Properties predicted by machine learning for possibly hypothetical materials (not simulated directly)

amorphous B56Y25Ta19 oxide was studied in ML-r²SCAN (remark: a learned potential made the glass), where its static dielectric constant equals 10.2. amorphous Ta79B14Si7 oxide was studied in ML-r²SCAN (remark: a learned potential made the glass), where its static dielectric constant equals 15.1. non-crystalline Te-Hf-Ag (21 at.% Hf and 9 at.% Ag, balance Te) was studied in ML-r²SCAN (remark: a learned potential made the glass), where its static dielectric constant equals 26.4. non-crystalline TaSiZrMgON (20.3 at.% Ta, 7.8 at.% Si, 6.6 at.% Zr, 4.3 at.% Mg, 14.6 at.% O and 46.3 at.% N) was studied in ML-r²SCAN (remark: a learned potential made the glass), where its static dielectric constant equals 22.1.